Predictions of a model fitted to DFT for materials that may not exist

Q: What does ML-r2SCAN+rVV10 give for 2L-TeI₂ (remark: this method failed a lab check)?
A: The energy per unit area required to separate the layers is 0.220 J/m2.

Q: What does ML-r2SCAN+rVV10 give for Y₂Sc₃B₁₅S₃₀ (No. 146)?
A: The conduction-band effective mass is 3.3 m_0.

Q: What does ML-r2SCAN give for Ag₂HgGeO₂S₂(010) (No. 31)?
A: The ionisation energy is 5.87 eV.

Task: estimate the ML-r2SCAN+rVV10 result for P-6m2 MoP(10-10) on Fm-3m Rb2O(110) (remark: this method failed a lab check).
Answer: work per unit area to separate the interface into two free surfaces 0.93 J/m2

Task: estimate the ML-r2SCAN result for Sc₆AuSn₅ (No. 65).
Answer: predicted band gap Eg 0.00 eV

Task: estimate the ML-r2SCANh result for CdGa₂Te₄ (No. 82).
Answer: total (electronic + ionic) dielectric constant 10.9

Q: What does ML-HSE06 give for a Cl substitutional on O in GeO₂ (No. 152) (remark: further charges may be stable)?
A: The trap level Et − Ev (-/0) is 4.42 eV.

Task: estimate the ML-r2SCAN result for Lu3InO6 (Ia-3).
Answer: bulk modulus B 164 GPa

Q: What does ML-r2SCAN give for an amorphous SiO₂/HfO₂ stack with an oxide layer whose cations are 75% tungsten and 25% silver (remark: a learned potential made the glass; this method failed a lab check; the HfO2 is largely crystalline)?
A: The threshold-voltage change (ΔVTH) is -0.519 V.

Task: estimate the ML-r2SCAN result for the (10-10) surface of YN (P63/mmc).
Answer: surface energy σ 1.21 J/m2

Task: estimate the ML-r2SCAN result for SrZnGe₂P₄ (No. 82).
Answer: ε_inf 10.7

Q: What does ML-r2SCAN+rVV10 give for Rb₅KH₆ (No. 12)?
A: The predicted band gap Eg is 3.30 eV.

Task: estimate the ML-r2SCAN with HSE06 band edges result for H in an interstitial position in B3 ZnO (in the growth that favours it most) (remark: further charges may be stable).
Answer: defect formation energy with EF halfway between the VBM and CBM 0.54 eV

Task: estimate the ML-r2SCAN+rVV10 with HSE06 band edges result for the Ag(111)–h-BN monolayer interface (remark: this method failed a lab check).
Answer: Ec − EF at the interface 2.67 eV

Task: estimate the ML-r2SCAN result for amorphous Si61Mg39 oxide (remark: a learned potential made the glass).
Answer: static k value 6.15

Q: What does ML-r2SCAN give for Ca₂Ti₆Ga₃IrAu₁₀ (No. 123)?
A: The ΔEf is -0.55 eV/atom.

Q: What does ML-r2SCAN+rVV10 give for AsSbTeSe glass (atomic ratio As:Sb:Te:Se = 5:48:19:28) (remark: a learned potential made the glass)?
A: The formation energy per atom is -0.05 eV/atom.

Q: What does ML-r2SCAN+rVV10 give for Pb(001) on BaWO4(101) (scheelite structure) (remark: this method failed a lab check)?
A: The reversible work per unit area to separate the interface into two free surfaces is 0.29 J/m2.

Q: What does ML-r2SCAN+rVV10 give for monolayer PdSe2 on ZrC(100)?
A: The rigid work of separation is 1.30 J/m2.

Q: What does ML-r2SCAN give for a single Mg ↔ Ag site swap in AgMg₂GaTe₄ (No. 82) (charge: 0)?
A: The formation energy of a close antisite pair is 0.17 eV.

Task: estimate the ML-r2SCAN result for CoNbSiB glass (atomic ratio Co:Nb:Si:B = 46:10:30:14) (remark: a learned potential made the glass).
Answer: dens. 7.04 g/cm³

Task: estimate the ML-r2SCAN result for an amorphous SiO₂/HfO₂ stack with an oxide layer whose cations are 50% sodium and 50% scandium (remark: a learned potential made the glass; this method failed a lab check; the HfO2 is largely crystalline).
Answer: threshold-voltage change (ΔVTH) -0.969 V

Q: What does ML-r2SCAN give for LiAu₇ (No. 139)?
A: The elastic shear modulus is 23.2 GPa.

Task: estimate the ML-r2SCAN+rVV10 result for N-terminated TaN(0001) (tungsten carbide structure) covered by Rh(111) (remark: this method failed a lab check).
Answer: reversible work per unit area to separate the interface into two free surfaces 3.37 J/m2

Task: estimate the ML-r2SCAN result for crystalline Rh3Hf on amorphous ZrO2 with 2 O/nm² between them (remark: a learned potential made the glass; this method failed a lab check).
Answer: WF_eff 4.34 eV

Task: estimate the ML-HSE06 result for NaCO(AsO4) (P21/c).
Answer: ε_inf 2.60

Task: estimate the ML-r2SCAN+rVV10 result for Im-3m Ta(110) on Pnna GeAsSe(001) (remark: this method failed a lab check).
Answer: work per unit area to separate the interface into two free surfaces 2.72 J/m2

Task: estimate the ML-r2SCAN result for a neutral missing Ag atom in Ag₄CdGe₂S₇ (No. 9) (Ag-rich).
Answer: E_f 0.81 eV

Q: What does ML-r2SCAN+rVV10 on a learned potential's paths give for migration of the Te vacancy in Ge₅N₂Te₈ (No. 164) (path: the easiest)?
A: The diffusion energy barrier is 0.98 eV.

Q: What does ML-r2SCAN give for FeAg₅AsS₂F₈ (No. 8)?
A: The bulk modulus B is 47.7 GPa.

Task: estimate the ML-DD-RSH-CAM result for a Br substitutional on Te in Ag₂GaAlTe₄ (No. 82) (remark: further charges may be stable).
Answer: trap level Et − Ev (-/0) 1.46 eV

Task: estimate the ML-r2SCAN+rVV10 result for La₃₂.₃Al₁₃.₂O₂₇.₃N₂₇.₃ glass (remark: a learned potential made the glass).
Answer: elastic modulus (E) 83 GPa